ML-r2SCAN+rVV10 predicts that the (101) surface of Y2Ge2O7 (space group P21/m) has a VBM depth below vacuum of 7.05 eV. ML-r2SCAN+rVV10 with HSE06 band edges predicts that monolayer arsenene in contact with ZrTe2 (remark: this method failed a lab check) has a φBn of 1.35 eV. ML-HSE06 + spin-orbit coupling gives the GaAs0.3125Sb0.6875/HgSe0.4375Te0.5625 heterojunction grown on GaAs(001) (remark: this method failed a lab check) a ΔEv (GaAs0.3125Sb0.6875 relative to HgSe0.4375Te0.5625) of 0.11 eV. ML-r2SCAN on a learned potential's paths predicts that Cu vacancy migration in tetragonal PdCdCu2S4 (space group I4_122) (ion charge: 1, path: the easiest) has a migration barrier of 0.75 eV. ML-DFT-r2SCAN predicts that crystalline PtRh on a-Al2O3, interfacial oxygen 2 nm⁻² (remark: a learned potential made the glass; this method failed a lab check) has a Φm,eff of 5.76 eV. ML-DFT-PBEsol predicts that monoclinic Ni3P4 (space group C2/m) has a bulk resistivity at room temperature of 18.7 μΩ-cm. ML-DFT-HSE06 predicts that a P vacancy in monoclinic BaP2 (space group P2_1/c) (remark: further charges may be stable) has a transition level ε(+1/0) measured from the VBM of 0.95 eV. ML-r2SCAN+U gives trigonal CoHgMgF6(10-12) surface (space group P-31c) (from the bulk band edges) a VBM depth below vacuum of 7.23 eV. ML-DFT-r2SCAN gives tetragonal Nb4TaSi3(112) surface (space group I4/mcm) an electron work function of 3.80 eV. ML-r2SCAN+D3 gives melt-quenched amorphous Ga0.14Ge0.11As0.14Se0.61 (remark: a learned potential made the glass) a formation energy of -0.26 eV atom⁻¹. ML-r2SCAN+rVV10 predicts that trigonal Ga9Te8Se4I3 (space group P-31m) has a K0 of 21.6 GPa. ML-DFT-r2SCAN predicts that In solute in Cu at 850 K has a GB segregation free energy of -0.54 eV. ML-DFT-r2SCAN gives melt-quenched amorphous Si0.57Li0.26Bi0.17O1.525 (remark: a learned potential made the glass) a static dielectric constant ε0 of 7.7. ML-r2SCAN+rVV10 gives orthorhombic In2Sr3GeSi (space group Imm2) an estimated energy band gap of 0.00 eV. ML-DFT-r2SCAN gives Sr solute in Ir at 550 K a GB segregation free energy of -2.29 eV. ML-r2SCAN+rVV10 with HSE06 band edges predicts that monolayer Bi2Se3 on Cu(100) (remark: this method failed a lab check) has a φBn of -0.80 eV. ML-RPBE predicts that the (100) surface of LiMnIr6 (space group Fm-3m) has a RPBE adsorption energy of O of 0.04 eV. ML-HSE06 + spin-orbit coupling predicts that GaAs/In0.6875Ga0.3125As0.1875P0.8125 on GaSb(001) (remark: this method failed a lab check) has a ΔEc (In0.6875Ga0.3125As0.1875P0.8125 relative to GaAs) of 0.21 eV. ML-r2SCAN+rVV10 predicts that the (10-12) surface of BaMg2Sb2 (space group P-3m1) has a surface energy of 0.63 J m⁻². ML-r2SCAN+rVV10 gives hexagonal HgKSb(10-13) surface (space group P6_3/mmc) a surface energy of 0.42 J m⁻². ML-DFT-r2SCAN predicts that Ba3CaAg2 (space group R-3m) has an estimated energy band gap of 0.00 eV. ML-DFT-r2SCAN predicts that the dilute limit of Bi doping in β-W has an E_sol relative to the pure solute element of 3.85 eV. ML-DFT-r2SCAN predicts that tetragonal Cs2TeCl4(001) surface (space group I4/mmm) has a VBM depth below vacuum of 4.73 eV. ML-DFT-r2SCAN predicts that rhombohedral RuMn3S6(10-14) surface (space group R-3) has a surface energy of 0.48 J m⁻².